# Learned estimates of DFT results for real and hypothetical materials

compound, space group, case, functional, IP [eV]
Be₄HfN₄ (310), "I4/m, No. 87", from the bulk band edges, ML-HSE, 5.13
lanthanum fluoride molybdate (001), "P2₁/c, No. 14", from the bulk band edges, ML-r²SCAN, 8.67
lithium permanganate (110), "P2₁/c, No. 14", from the bulk band edges, ML-r²SCAN, 8.56
magnesium oxide (110), -, from the bulk band edges, ML-HSE, 6.30
NiGe2O5, Pmn21, "(010) surface, from the bulk band edges", ML-HSE, 8.54
TlAsSe₃ (010), "P2₁, No. 4", from the bulk band edges, ML-r2SCAN+rVV10, 5.49
Cu2ScO4, C2/c, "(100) surface, from the bulk band edges", ML-r²SCAN, 5.95
Li₂SbBSe₄ (110), "Pmn2₁, No. 31", from the bulk band edges, ML-r²SCAN, 5.36